crystal; space group; functional; result
rhombohedral TaHfN2(11-26) slab; R-3m; ML-r2SCAN meta-GGA; surface energy 1.70 J m⁻²
tetragonal AuBa4KS4; I4/mmm; ML-HSE06+D3; estimated energy gap 2.42 eV